Neural-network predictions for known or invented materials.

compound & symmetry & case & functional & remark & result \\
\hline
tetragonal InGaP$_2$ (112) [zincblende (110)] deposited on cubic K$_2$O (110) & - & - & ML-r²SCAN+rVV10 with HSE06 band edges & - & valence band offset E$_v$(film) − E$_v$(substrate) 1.25 eV \\
AgB$_2$BeNaO$_5$ & Pm & - & ML-DFT-r2SCAN & - & formation energy per atom -2.22 eV atom⁻¹ \\
In$_{0.8125}$Ga$_{0.1875}$As/In$_{0.8125}$Al$_{0.1875}$P, (110) orientation, at the in-plane lattice constant of GaAs & - & - & ML-HSE06 + spin-orbit coupling & this method failed a lab check & conduction band offset E$_c$(second layer) − E$_c$(first layer) 0.61 eV \\
film of cubic InAs (110) on orthorhombic Zn$_2$SnO$_4$ (001) [spinel (100)] & - & - & ML-r²SCAN+rVV10 & this method failed a lab check & work of separation (WoS) 0.98 J/m2 \\
LuKFr$_2$F$_6$ & Fm-3m, cubic & - & ML-DFT-r2SCAN & - & formation energy per atom -3.59 eV atom⁻¹ \\
CoAl(110) on Y2O3(110) (bixbyite structure) & - & - & ML-r²SCAN+rVV10 & this method failed a lab check & interfacial cleavage energy 1.31 J/m2 \\
ordered Ba$_{0.6}$Ca$_{0.4}$O & P4, tetragonal & - & ML-DFT-r2SCAN & - & electronic dielectric constant 3.88 \\
IrAl$_2$O$_5$ & C2/c, monoclinic & - & ML-r²SCAN+rVV10 & - & formation energy per atom -2.39 eV atom⁻¹ \\
Al$_4$Th$_3$(123) & Immm, orthorhombic & - & ML-DFT-r2SCAN & - & meta-GGA (r2SCAN) adsorption energy for *O -2.93 eV \\
SnMg$_2$SiP$_4$ & I-4, tetragonal & Sb incorporated on the Sn sublattice (Sb$_{\mathrm{Sn}}$) & ML-DD-RSH-CAM & further charges may be stable & charge-state transition level (+/0) referenced to the VBM 1.93 eV \\
film of V$_3$Sn on InAlP$_2$ (001) & - & - & ML-DFT-r2SCAN & - & interfacial energy γ 0.10 J/m2 \\
Mg$_6$Se$_5$S(10-10) & P31m, trigonal & - & ML-DFT-r2SCAN & - & valence band maximum below the vacuum level 6.48 eV \\
SnCrAuSe$_3$ & Cmcm, orthorhombic & - & ML-DFT-HSE06 & - & estimated bandgap energy 0.27 eV \\
Sc$_2$Ba$_3$Si$_3$Se$_{12}$ & P4mm, tetragonal & at 300 K & ML-DFT-r2SCAN & - & isotopically pure lattice thermal conductivity 0.83 W/(m K) \\
CaSn2O5 & Cmcm & - & ML-DFT-HSE06 & - & electronic dielectric constant 3.37 \\
Bi$_7$Gd$_{15}$O$_{33}$(011) & P2/c, monoclinic & - & ML-DFT-r2SCAN & - & surface energy per unit area 0.74 J/m2 \\
GaRu$_2$Sc & P4/mmm, tetragonal & - & ML-DFT-r2SCAN & - & intraband plasma energy at the r2SCAN level 5.76 eV \\
film of ZrRuSi on SiGe (100) & - & - & ML-r²SCAN with HSE06 band edges & this method failed a lab check & n-type barrier height 0.50 eV \\
hexagonal MoS$_2$ (0001) deposited on monoclinic MgMoO$_4$ (010) & - & - & ML-r²SCAN+rVV10 with HSE06 band edges & - & valence band offset E$_v$(film) − E$_v$(substrate) 2.23 eV \\
W$_3$Ta gate electrode on a-ZrO$_2$, interfacial oxygen 4.5 nm⁻² & - & - & ML-DFT-r2SCAN & a learned potential made the glass; this method failed a lab check & Φ$_m$,eff 4.09 eV \\
MgPtSi2O6 & C2 & - & ML-DFT-r2SCAN & - & bulk modulus B$_0$ 99 GPa \\
Fe$_3$Os gate electrode on a-Al$_2$O$_3$ & - & - & ML-DFT-r2SCAN & a learned potential made the glass; this method failed a lab check & Φ$_m$,eff 4.48 eV \\
MgSe$_{0.625}$Te$_{0.375}$/Al$_{0.9375}$In$_{0.0625}$Sb, (001) orientation, at the in-plane lattice constant of InP & - & - & ML-HSE06 + spin-orbit coupling & this method failed a lab check & valence band offset E$_v$(first layer) − E$_v$(second layer) -1.64 eV \\
MoCs$_2$Br$_6$ & C2/c, monoclinic & - & ML-r²SCAN+U+rVV10 & without LO-TO splitting & highest optical phonon frequency at Γ 244 cm⁻¹ \\